Machine-learning estimates, not calculations

Crystal; Theory; Remark; Interfacial work of separation [J/m²]
HgPo(110)/TaIr3(110) stack; ML-r2SCAN+rVV10; -; 3
Ni3N(0001)/CrGeTe3(0001) stack; ML-r2SCAN+rVV10; this method failed a lab check: work of separation; 1.7
Sr3Sn2O7(100)/cubic CdS(100) stack; ML-r2SCAN+rVV10; -; 1
Ir2P(110)/Mg2Ge(110) stack; ML-r2SCAN+rVV10; this method failed a lab check: work of separation; 2.7
SiTe2(01-11)/BaGeF6(01-12) stack; ML-r2SCAN+rVV10; this method failed a lab check: work of separation; 0.2
V3Sb(111)/LaPb3(111) stack; ML-r2SCAN+rVV10; -; 2.4
V3Si(100)/Rb2CaH4(001) stack; ML-r2SCAN+rVV10; this method failed a lab check: work of separation; 1.1
NaCl(110) (rock salt type)–Ti(0001) interface; ML-r2SCAN+rVV10; this method failed a lab check: a work of adhesion's change between two substrates; 0.9